Estimates, from a fitted model

For each compound: ML-estimated Debye temperature [kelvin]; ML-estimated bulk modulus B [gigapascals]; ML-estimated highest phonon frequency [cm-1]; ML-estimated thermal conductivity [W/m·K]
PtB₅ (platinum boride) (I4/mcm, tetragonal) | 620 236 1096 32
Al-Co-Sc compound AlCo₂Sc | 556 157 334 51
Sr₃CoRhO₆ (strontium cobalt rhodium oxide) (R3̄c, rhombohedral) | 344 127 625 1.9
Ge₈Ru₁₁ | 351 207 313 5.2
As₂Au₂Ir (I4/mmm, tetragonal) | 204 141 249 13
CsKAsF₇ | 184 16.0 710 0.9
Ba-Co-Ga compound BaCo₂Ga₉ | 313 76 285 30
B₂NbRh₂ | 400 277 655 16